| compound | space group | theory | refractive index at 589 nm (along c) |
|---|---|---|---|
| Ba₃Ge₄Te | R3c, no. 161 | ML-r²SCAN+rVV10 shifted to the HSE06 gap | 4.12 |